ML-r2SCAN+rVV10 gives non-crystalline SiCN:H (23 at.% Si, 32 at.% C, 39 at.% N and 6 at.% H, 2.903 g/cm3) (remark: a learned potential made the glass) a Young's modulus of 271 GPa. ML-DFT-r2SCAN gives a (11-1)-oriented TaTi13Nb2Ga surface in P-1, no. 2 a surface energy of 2.1 J/m². ML-r2SCAN+rVV10 with HSE06 band edges gives the Cu(111)–NaF(110) interface an electron barrier of 3.7 eV. ML-DFT-r2SCAN gives LaAu5Ru6 in Immm a predicted band gap of 0.0 eV. ML-DFT-r2SCAN gives Y2RuPdGa4 in P-42m, no. 111 a formation energy of -0.7 eV per atom. ML-r2SCAN and r2SCAN+rVV10 predicts that ZnGa2Te2S2 in C2, no. 5 has a static dielectric constant of 10. ML-DFT-r2SCAN gives ordered Zn0.5Hg0.5F2 in P2_1/c, no. 14 an electronic permittivity by r2SCAN of 2.9. ML-DFT-HSE06 gives K7Ba6Sc2P9 in P-1, no. 2 an electronic permittivity of 6.0.